crystal & symmetry & system & theory & remark & result \\
\hline
La3Sb2Se(011) surface & Immm & - & ML-r2SCAN+rVV10 & - & work function φ 2.79 eV \\
C21H19N3O4 & P1 & - & ML-r2SCAN+rVV10 & - & hole effective mass mh* 10.9 m0 \\
Mg3Ag2Bi & P-3m1 & - & ML-HSE06 & - & estimated band gap Eg 0.00 eV \\
monolayer BiOI on PdBi2 & - & - & ML-r2SCAN+rVV10 & - & unrelaxed work of adhesion 0.29 J/m2 \\
Si8BC6N & P-42m & - & ML-r2SCAN and HSE06 & - & electronic part of the relative permittivity (εel) 6.64 \\
amorphous Si88Sr12 oxynitride with 22% N & - & - & ML-r²SCAN & a learned potential made the glass & estimated electronic gap counting tail states 3.59 eV \\
Ag2HgSnSeS3 & Pc & - & ML-r²SCAN & - & estimated band gap Eg 0.43 eV \\
Li4SrLa3V6O18 & P4/mmm & - & ML-r²SCAN & - & estimated band gap Eg 0.00 eV \\
Tb3Mn2N6 & P6_3/m & - & ML-r²SCAN & - & plasma energy ħω_p 1.62 eV \\
molybdenum containing dissolved potassium at 800 kelvin & - & - & ML-r²SCAN & - & free energy of grain boundary segregation -2.25 eV \\
LaY2InS6 & Cmc2_1 & - & ML-r2SCAN+rVV10 & - & direction-averaged phonon thermal conductivity of the isotopically pure crystal at 300 K from the Boltzmann transport equation with r2SCAN 2.42 W m-1 K-1 \\
Co4SnTe8 & F-43m & - & ML-r²SCAN & without LO-TO splitting & highest Γ-point phonon frequency 240 cm-1 \\
Li in Ag at 800 K & - & - & ML-r²SCAN & - & free energy of grain boundary segregation -0.09 eV \\
Zr(0001) on a corundum-structured Al2O3(0001) substrate & - & - & ML-r2SCAN+rVV10 & this method failed a lab check & reversible work per unit area to separate the interface into two free surfaces 1.96 J/m2 \\
Cu(100)/1L MoS2 & - & - & ML-r2SCAN+rVV10 with HSE06 band edges & this method failed a lab check & n-type Schottky barrier height 0.57 eV \\
KAlBi & P4/nmm & - & ML-r²SCAN & - & plasma energy ħω_p 3.54 eV \\
Cd(0001)/1L HfS2 & - & - & ML-r2SCAN+rVV10 & - & unrelaxed work of adhesion 0.52 J/m2 \\
Nb(110) on a BaO-terminated BaSnO3(001) substrate & - & - & ML-r2SCAN+rVV10 with HSE06 band edges & - & n-type Schottky barrier height -0.73 eV \\
La6HgGe2Se14 & P3 & - & ML-r2SCAN+rVV10 & - & hole effective mass mh* 1.33 m0 \\
Y3GaSe6 & Cmc2_1 & - & ML-r²SCAN & - & direction-averaged phonon thermal conductivity of the isotopically pure crystal at 300 K from the Boltzmann transport equation with r2SCAN 2.29 W m-1 K-1 \\
Ca4RhAu2 & R-3m & - & ML-r2SCAN, quasi-harmonic to first order & - & mean linear thermal expansion coefficient at 300 K from r2SCAN 16.0 10⁻⁶/K \\
LaAlIrS6 & P-31c & - & ML-r²SCAN & without LO-TO splitting & highest Γ-point phonon frequency 437 cm-1 \\
Mo(110) on ZnAl2O4(001) (spinel structure) & - & - & ML-r2SCAN+rVV10 with HSE06 band edges & - & n-type Schottky barrier height 2.20 eV \\
InP(110)/AlNbO4(20-1) junction, fit 3 & - & - & ML-r2SCAN+rVV10 with HSE06 band edges & - & barrier height for holes going from InP to AlNbO4 1.84 eV \\
GeV3O9 & C2/c & - & ML-r2SCANh & - & static εr 9.6 \\
Fe2CoN2(131) surface & Cmmm & - & ML-r²SCAN & - & work function φ 4.49 eV \\
Ru2InSi & Fm-3m & - & ML-r²SCAN & - & plasma energy ħω_p 6.22 eV \\
NiSi2(110)/1L BiOI & - & - & ML-r2SCAN+rVV10 & - & unrelaxed work of adhesion 0.29 J/m2 \\
Sc4Rh2PtSn & R-3m & - & ML-r²SCAN & - & estimated band gap Eg 0.00 eV \\
Ag3ScGeO5(0001) surface & R-3m & - & ML-r²SCAN & - & valence band maximum below the vacuum level 4.57 eV \\
C13H13Cl2CuN3OS & P-1 & - & ML-r2SCAN+rVV10 & without LO-TO splitting & highest Γ-point phonon frequency 3462 cm-1 \\
Cu3Ni9O4 & P2_1/m & neutral Ni vacancy defect, Ni-rich & ML-r²SCAN & - & formation energy E_f 0.23 eV \\